Machine-learning estimates, not calculations

Within estimated r2SCAN+rVV10, R-3m Ti5Al2C3(0001) on I4/mmm Ba2HfS4(001) (remark: this method failed a lab check: work of separation) is found to have a W_sep of 1.65 J/m².
Within estimated r2SCAN+rVV10, Cmcm ScGe2(021) on Fm-3m BaF2(111) (remark: this method failed a lab check: work of separation) is found to have a W_sep of 0.52 J/m².
Within estimated r2SCAN+rVV10, Pm-3m PaIr3(100) on F-43m CdSe(100) (remark: this method failed a lab check: work of separation) is found to have a W_sep of 2.11 J/m².
F-43m boron arsenide (110) on top of C2/c bismuth vanadate (11-1) was studied in estimated r2SCAN+rVV10, where its W_sep equals 1.28 J/m².
Pm-3m BaMoO3(100) on Cmme Pb2OClF(010) was studied in estimated r2SCAN+rVV10 (remark: this method failed a lab check: work of separation), where its W_sep equals 0.67 J/m².
Pnma palladium monogermanide (101) on top of P-3m1 Ge2As2Te5(0001) was studied in estimated r2SCAN+rVV10 (remark: this method failed a lab check: work of separation), where its W_sep equals 1.03 J/m².
Fm-3m Ir(100) on F-43m ZnSe(110) was studied in estimated r2SCAN+rVV10 (remark: this method failed a lab check: work of separation), where its W_sep equals 2.48 J/m².
Pm-3m FeNi3(111) on top of Pm-3m ZrIr3(111) was studied in estimated r2SCAN+rVV10, where its W_sep equals 4.55 J/m².
Within estimated r2SCAN+rVV10, P63/mmc ruthenium(0001) on top of P4/mcc tantalum tetratelluride (100) is found to have a W_sep of 1.59 J/m².
P-3m1 Sc2C(0001) on P63/mmc Ti3Al(0001) was studied in estimated r2SCAN+rVV10, where its W_sep equals 3.14 J/m².
I4/mmm Cs2HgO2(101) on P21/m PbTi3O7(001) was studied in estimated r2SCAN+rVV10, where its W_sep equals 0.42 J/m².
Within estimated r2SCAN+rVV10, P-3m1 discandium carbide (10-10) on top of P63/mmc lanthanum(0001) is found to have a W_sep of 2.05 J/m².
R-3m PdCoO2(01-15) on top of P6/mmm LaZn5(0001) was studied in estimated r2SCAN+rVV10, where its W_sep equals 2.96 J/m².
Within estimated r2SCAN+rVV10, P3121 germanium dioxide (10-10) on top of I-42d silver aluminum telluride (101) is found to have a W_sep of 1.72 J/m².
Within estimated r2SCAN+rVV10, P63/mmc titanium silicon carbide (10-12) on top of Imma zinc orthostannate (001) [spinel (100)] (remark: this method failed a lab check: work of separation) is found to have a W_sep of 2.14 J/m².
Pm-3m LuMg(100) on top of Pm-3m cobalt aluminide (100) was studied in estimated r2SCAN+rVV10, where its W_sep equals 4.41 J/m².
Within estimated r2SCAN+rVV10, Fm-3m platinum(100) on top of P63/mmc lanthanum(0001) is found to have a W_sep of 4.83 J/m².
tungsten(110) on top of cuprous oxide (111) (cuprite type) was studied in estimated r2SCAN+rVV10 (remark: this method failed a lab check: a work of adhesion's change between two substrates), where its W_sep equals 3.21 J/m².
Within estimated r2SCAN+rVV10, P6/mmm BaAg5(0001) on P21/m TaSe3(10-1) is found to have a W_sep of 1.04 J/m².
Within estimated r2SCAN+rVV10, Fm-3m Rb2O(111) on P212121 BaSiO3(001) is found to have a W_sep of 0.48 J/m².
Within estimated r2SCAN+rVV10, R-3m RbPrSe2(10-14) on top of P-3m1 BaMg2Bi2(0001) is found to have a W_sep of 0.7 J/m².
Within estimated r2SCAN+rVV10, Pnma palladium monogermanide (101) on top of Pnma AlO2H(100) (remark: this method failed a lab check: work of separation) is found to have a W_sep of 0.49 J/m².
Within estimated r2SCAN+rVV10, calcium(111) on top of V-terminated vanadium diboride (0001) (aluminium diboride type) (remark: this method has passed no lab check, and failed one on pairs that react) is found to have a W_sep of 2.13 J/m².
Within estimated r2SCAN+rVV10, Fd-3m LuIr2(111) on top of Fm-3m cadmium fluoride (111) (remark: this method failed a lab check: work of separation) is found to have a W_sep of 1.9 J/m².
Within estimated r2SCAN+rVV10, P6/mmm hafnium diboride (0001) on top of R-3m KYS2(10-14) (remark: this method failed a lab check: work of separation) is found to have a W_sep of 1.46 J/m².
Pnnm Zr2Se(010) on P4/nmm BaHI(001) was studied in estimated r2SCAN+rVV10 (remark: this method failed a lab check: work of separation), where its W_sep equals 0.51 J/m².
AgMg(110) on top of strontium hafnate (001) (orthorhombic perovskite type) was studied in estimated r2SCAN+rVV10 (remark: this method failed a lab check: a work of adhesion's change between two substrates), where its W_sep equals 1.29 J/m².
Ccce AuSn4(010) on top of Cmcm tantalum monoboride (010) was studied in estimated r2SCAN+rVV10, where its W_sep equals 2.89 J/m².
Within estimated r2SCAN+rVV10, silver(001) on top of YB-terminated yttrium diboride (11−21) (aluminium diboride type) (remark: this method has passed no lab check, and failed one on pairs that react) is found to have a W_sep of 1.94 J/m².
P63/mmc dihafnium sulfide (0001) on top of I41/amd tin(110) was studied in estimated r2SCAN+rVV10, where its W_sep equals 3 J/m².
Within estimated r2SCAN+rVV10, I4/mmm OsAl2(101) on top of I-42d silica(100) is found to have a W_sep of 2.23 J/m².
Pnma chrome carbide (101) on top of I4/mmm diplatinum silicide (112) was studied in estimated r2SCAN+rVV10, where its W_sep equals 3.62 J/m².